Estimates for ideal, clean interfaces

I4/mmm In(110) on P42/m PdS(100) by surrogate r2SCAN+rVV10 (remark: this method failed a lab check: work of separation) → ideal work of separation (W_sep) 1.6 J/m²
P6/mmm CoSn(10-10) on Fm-3m PbS(111) by surrogate r2SCAN+rVV10 (remark: this method failed a lab check: work of separation) → ideal work of separation (W_sep) 0.9 J/m²
TiC(100) on a cubic GaN(100) substrate by surrogate r2SCAN+rVV10 (remark: this method failed a lab check: work of separation) → ideal work of separation (W_sep) 3.5 J/m²
Rb₂CaH₄(001) on a BaS(100) substrate by surrogate r2SCAN+rVV10 → ideal work of separation (W_sep) 0.6 J/m²
FePt(001) on a Nb₂Se(100) substrate by surrogate r2SCAN+rVV10 → ideal work of separation (W_sep) 3.4 J/m²
Fm-3m Ir(111) on Imm2 Cu2GeTe3(121) by surrogate r2SCAN+rVV10 → ideal work of separation (W_sep) 2.6 J/m²
TaO₂(100) on a KLaS₂(0001) substrate by surrogate r2SCAN+rVV10 (remark: this method failed a lab check: work of separation) → ideal work of separation (W_sep) 0.4 J/m²
Bi₂O₂Se(103) on a tetragonal PbTiO₃(100) substrate by surrogate r2SCAN+rVV10 → ideal work of separation (W_sep) 1.2 J/m²
B-terminated aluminium diboride-type MgB₂(10−14) covered by Ti(0001) by surrogate r2SCAN+rVV10 (remark: this method has passed no lab check, and failed one on pairs that react) → separation work 3.6 J/m²
P6/mmm BaAg5(10-10) on Im-3m Ta(110) by surrogate r2SCAN+rVV10 → ideal work of separation (W_sep) 2.7 J/m²
Pt₂Si₃(0001) on a trigonal La₂O₃(0001) substrate by surrogate r2SCAN+rVV10 (remark: this method failed a lab check: work of separation) → ideal work of separation (W_sep) 2 J/m²
Tc(10-10) on a Ba₂Nb₅O₉(001) substrate by surrogate r2SCAN+rVV10 → ideal work of separation (W_sep) 2.2 J/m²
Cmc21 Bi2GeO5(100) on R-3m NaN3(01-12) by surrogate r2SCAN+rVV10 → ideal work of separation (W_sep) 0.7 J/m²
Pm-3m LiTl(111) on Pm-3m YB6(111) by surrogate r2SCAN+rVV10 → ideal work of separation (W_sep) 1.1 J/m²
Nb₃Ge(100) on a Li₃P(0001) substrate by surrogate r2SCAN+rVV10 (remark: this method failed a lab check: work of separation) → ideal work of separation (W_sep) 1.8 J/m²
GeO₂(0001) (quartz type) covered by CuPd(110) by surrogate r2SCAN+rVV10 (remark: this method failed a lab check: a work of adhesion's change between two substrates) → separation work 0.6 J/m²